A fitted model's guesses for materials that may not exist

SiB₂₄C (P-4n2, No. 118), at 300 K by ML-r²SCAN => lattice thermal conductivity κl in the absence of isotopic disorder 51 W/mK